* Be3 O4 Pb1 (space group P6̄2c): ML-hybrid DFT (HSE06) predicted band gap 4.15 eV
* F2 O1 Rb4 (space group I4/mmm): ML-r2SCAN and r2SCAN+rVV10 static dielectric constant ε0 11.0
* Cs2HfSnTe4 (space group P21/c): ML-r2SCAN+rVV10 ΔHf -0.99 eV per atom
* ordered Mg₂IrSn₀.₅Ge₀.₅ (space group P6̄m2): ML-DFT (r2SCAN) predicted band gap 0.00 eV
* CsSrLaBr6 (space group P-31c): ML-hybrid DFT (HSE06) predicted band gap 5.85 eV
* a-HfSiO₄ with a crystalline Zr₃AlN₄ metal gate: ML-DFT (r2SCAN) (remark: a learned potential made the glass) work of separation W_sep without relaxation 1.54 J/m^2
* Ti5Ga11 (space group P4mm), (203) surface: ML-r2SCAN+rVV10 surface formation energy 1.64 J/m^2
* RhSi (001) covered by Li (110): ML-r2SCAN+rVV10 (remark: this method failed a lab check) work of separation W_sep 2.33 J/m^2
* TaVSi (space group Pnma), (112) surface: ML-DFT (r2SCAN) work function Φ 4.37 eV
* C6 Hf12 Si9 V2 (space group P3̄m1): ML-DFT (r2SCAN) ΔHf -0.78 eV per atom
* SrCaTi3SbTe9Au7 (space group P63mc): ML-r2SCAN+rVV10 (remark: without LO-TO splitting) top zone-centre optical mode 253 1/cm
* Ag1 In1 S5 Zn3 (space group P1), Co_Zn center: ML-r2SCAN with HSE06 band edges (remark: further charges may be stable) ε(0/-) − Ev 2.36 eV
* AlₓGa₁₋ₓAs (x = 0.375)/GaAs₁₋ₓPₓ (x = 0.625) heterojunction on AlAs(110): ML-HSE06 + spin-orbit coupling (remark: this method failed a lab check) barrier height for holes going from the first layer to the second layer -0.03 eV
* La1 Rb1 S3 Zn1(131) surface (space group Cmcm): ML-r2SCAN+rVV10 ionization energy 5.06 eV
* Bi1 O12 Y7 (space group C2/c): ML-r2SCAN+rVV10 shear modulus 60 GPa
* melt-quenched amorphous La₀.₄Zr₀.₄₁Y₀.₁₉O₁.₇: ML-r2SCAN with HSE06's shift (remark: a learned potential made the glass; this method failed a lab check) predicted Tauc optical gap 5.22 eV
* TiN (100)/SrTiN₂ (001): ML-r2SCAN+rVV10 (remark: this method failed a lab check) work of separation W_sep 0.91 J/m^2
* Mg3 N16 Zr12 (space group Im3̄m): ML-hybrid DFT (HSE06) predicted band gap 0.00 eV
* Ba3 Ga3 Rh1 (space group C2/m): ML-DFT (r2SCAN) ΔHf -0.48 eV per atom
* B4 Si3 (space group P1): ML-r2SCAN+D4 bulk modulus K 149 GPa
* a-Ta₀.₄₈Zr₀.₂₈As₀.₂₄: ML-r2SCAN+rVV10 (remark: a learned potential made the glass) density (d) 11.11 g/cc
* Mo1 N6 Pb1 Sr3 Zn2 (space group P4₂/mbc): ML-DFT (r2SCAN) r2SCAN high-frequency relative permittivity 7.02
* La3 N5 V2 (space group Immm): ML-DFT (r2SCAN) plasma frequency 2.01 eV
* InSiSe₃ homobilayer: ML-r2SCAN+rVV10 (remark: this method failed a lab check) ideal work of separation 0.251 J/m^2